Estimated by a model fitted to DFT

surrogate r²SCAN+rVV10 run on La10Si8O3 (10-10) grown on NdHg (111) finished: ideal work of separation (W_sep) = 1.76 J/m^2
surrogate r²SCAN+rVV10 run on SnO2 (101) grown on TiS3 (001) finished: ideal work of separation (W_sep) = 0.36 J/m^2
surrogate r²SCAN+rVV10 run on P-3m1 CaMg2Bi2(0001) on R3m KNO3(11-20) finished: ideal work of separation (W_sep) = 0.58 J/m^2
surrogate r²SCAN+rVV10 run on Hf5Si3 (0001) grown on Mg3Sb2 (0001) (remark: this method failed a lab check: work of separation) finished: ideal work of separation (W_sep) = 2.75 J/m^2
surrogate r²SCAN+rVV10 run on Ta2C (0001) grown on WSe2 (0001) (remark: this method failed a lab check: work of separation) finished: ideal work of separation (W_sep) = 1.26 J/m^2
surrogate r²SCAN+rVV10 run on RbTmS2 (10-14) grown on Te2O5 (001) finished: ideal work of separation (W_sep) = 0.65 J/m^2
surrogate r²SCAN+rVV10 run on Pt2Si (101) grown on Pt3Ge2 (101) finished: ideal work of separation (W_sep) = 2.28 J/m^2
surrogate r²SCAN+rVV10 run on Pm-3m Ti3InN(100) on P63/mmc VP(10-10) finished: ideal work of separation (W_sep) = 3.06 J/m^2
surrogate r²SCAN+rVV10 run on LaFeO3 (100) grown on OsSb2 (110) finished: ideal work of separation (W_sep) = 0.68 J/m^2
surrogate r²SCAN+rVV10 run on HoTl (110) grown on RbDyO2 (10-14) (remark: this method failed a lab check: work of separation) finished: ideal work of separation (W_sep) = 1.23 J/m^2
surrogate r²SCAN+rVV10 run on Nb (111) grown on V3Sn (111) finished: ideal work of separation (W_sep) = 4.59 J/m^2
surrogate r²SCAN+rVV10 run on Sn (100) coating on KBr (001) (remark: this method failed a lab check: a work of adhesion's change between two substrates) finished: separation work = 0.31 J/m^2
surrogate r²SCAN+rVV10 run on SrHCl (001) grown on AlSb (100) finished: ideal work of separation (W_sep) = 0.2 J/m^2
surrogate r²SCAN+rVV10 run on BaSnO3 (100) grown on PbF4 (001) finished: ideal work of separation (W_sep) = 0.99 J/m^2
surrogate r²SCAN+rVV10 run on K (110) coating on TiAl-terminated Ti3AlN (001) (remark: this method has passed no lab check, and failed one on pairs that react) finished: separation work = 0.8 J/m^2
surrogate r²SCAN+rVV10 run on NbIr (100) grown on TiSe2 (0001) finished: ideal work of separation (W_sep) = 2.26 J/m^2
surrogate r²SCAN+rVV10 run on P6/mmm MgB2(10-10) on Fm-3m Rh(110) finished: ideal work of separation (W_sep) = 5.81 J/m^2
surrogate r²SCAN+rVV10 run on R-3c Ni3C(01-12) on R-3m PtTe(0001) finished: ideal work of separation (W_sep) = 2.2 J/m^2
surrogate r²SCAN+rVV10 run on TiC (100) grown on WC (10-10) finished: ideal work of separation (W_sep) = 3.2 J/m^2
surrogate r²SCAN+rVV10 run on Ni (001) coating on TaN-terminated ε-TaN-structured TaN (0001) (remark: this method has passed no lab check, and failed one on pairs that react) finished: separation work = 3.06 J/m^2
surrogate r²SCAN+rVV10 run on Pb (111) coating on ZrSi2 (001) (remark: this method has passed no lab check, and failed one on pairs that react) finished: separation work = 1.25 J/m^2
surrogate r²SCAN+rVV10 run on CuAu3 (111) grown on Ti (0001) finished: ideal work of separation (W_sep) = 4.39 J/m^2
surrogate r²SCAN+rVV10 run on Ti5Al2C3 (0001) grown on PtF4 (100) (remark: this method failed a lab check: work of separation) finished: ideal work of separation (W_sep) = 6.26 J/m^2
surrogate r²SCAN+rVV10 run on B13C2 (0001) grown on YCu5 (0001) finished: ideal work of separation (W_sep) = 3.55 J/m^2
surrogate r²SCAN+rVV10 run on HfSe2 (0001) grown on Bi2O2Se (101) finished: ideal work of separation (W_sep) = 0.33 J/m^2
surrogate r²SCAN+rVV10 run on Ti5Te4 (110) grown on HfB2 (10-11) finished: ideal work of separation (W_sep) = 1.44 J/m^2
surrogate r²SCAN+rVV10 run on P3121 GaPO4(10-12) on Fm-3m CaO(100) finished: ideal work of separation (W_sep) = 1.37 J/m^2
surrogate r²SCAN+rVV10 run on monoclinic MoO2 (100) grown on NbRh3 (111) finished: ideal work of separation (W_sep) = 2.64 J/m^2
surrogate r²SCAN+rVV10 run on YGe (001) grown on PdGe (101) finished: ideal work of separation (W_sep) = 1.91 J/m^2
surrogate r²SCAN+rVV10 run on Ti3Ge (101) grown on Ba3MgNb2O9 (0001) (remark: this method failed a lab check: work of separation) finished: ideal work of separation (W_sep) = 2.07 J/m^2
surrogate r²SCAN+rVV10 run on rock-salt NbN (100) grown on HoN (100) (remark: this method failed a lab check: work of separation) finished: ideal work of separation (W_sep) = 1.5 J/m^2
surrogate r²SCAN+rVV10 run on CuSe2 (101) grown on MnPt (001) finished: ideal work of separation (W_sep) = 2.95 J/m^2